ML-r2SCAN meta-GGA gives Ba6Zn20Ge4P2Pt (P-4m2) a worst-axis ρ0λ of 133 ×10⁻¹⁶ Ω m².

ML-r2SCAN+rVV10 and r2SCAN gives BaSrCa2Sb2O (I4mm) a maximum e31,f of 0.46 C/m2.

ML-r2SCAN meta-GGA predicts that Sc3N2S (P63/mmc) has a worst-axis ρ0λ of 207 ×10⁻¹⁶ Ω m².

ML-r2SCAN meta-GGA predicts that Si2Rh3Sn (R-3m) has a stiffness matrix element C12 of 134 GPa.

ML-r2SCAN+rVV10 shifted to the HSE06 gap gives PuNa3Br6 (P21/c) a real refractive index (589 nm) of 1.73.

ML-r2SCAN meta-GGA predicts that Sb3Au2Bi (P-3m1) has a 400–700 nm absorption cross section per volume of a sphere in water in the small-particle limit of 7.92 μm²/μm³.

ML-r2SCAN+rVV10 gives Mo2Ca3O7 (I4/mmm) an average volume per atom of 12.4 Å³ per atom.

ML-r2SCAN shifted to the HSE06 gap gives BaZrF6 (Cmme) a direct optical absorption coefficient α at λ = 589 nm of 0.0 per μm.

ML-r2SCAN meta-GGA gives GaBN2 (Pm) a maximum shear piezoelectric coefficient d of 5.3 pC/N.

ML-r2SCAN meta-GGA predicts that CuNb(SnO4)2 (P21/m) has an average sound speed v_avg of 3.91 km s⁻¹.

ML-r2SCAN meta-GGA gives Cr3In2O12 (Pbcn) a lattice vibrational free energy at 50 K of 75.9 meV atom⁻¹.

ML-r2SCAN+rVV10 shifted to the HSE06 gap gives C19H11ZrO2 (R3m) a long-wavelength refractive index of 1.98.

ML-r2SCAN+U gives Al2MnF8 (C2/m) a predicted direct band gap of 5.40 eV.

ML-HSE06 hybrid DFT predicts that UCa2Cl6 (Ama2) has an electronic contribution to the polarizability of 26.4 Å³ per formula unit.

ML-HSE06+D3 gives HgLi2GeSe4 (I-4) a predicted direct band gap of 2.32 eV.

ML-r2SCAN meta-GGA gives Ca5SSr6 (Immm) a bulk modulus −V(∂P/∂V) of 15 GPa.

ML-r2SCAN shifted to the HSE06 gap gives Zn2BaO2Cl2 (P4/mbm) a c-axis refractive index at 589 nm of 1.84.

ML-r2SCAN+rVV10 gives CrPO3 (R-3m) a magnon bandwidth of 43 meV.

ML-r2SCAN meta-GGA gives Bi2CdAl2MgS8 (P-3) a hole effective mass along c of 3.3 mₑ.

ML-r2SCAN meta-GGA gives AuCu5BaP2 (P4/mmm) an unscreened Drude plasma energy of 4.25 eV.

ML-r2SCAN meta-GGA predicts that amorphous Ti87B6Fe7 (remark: a learned potential made the glass) has a CN_avg of 12.1.

ML-r2SCAN meta-GGA gives BeEuSm2O5 (P21/c) (remark: 4f levels left out) a predicted direct band gap of 0.68 eV.

ML-r2SCAN meta-GGA gives Rh5RuAl6 (Immm) a DOS at EF with SOC of 0.160 per eV per atom.

ML-r2SCAN meta-GGA predicts that Nd2P4O9 (P-1) has an energy separation between the two highest valence bands of 0.134 eV.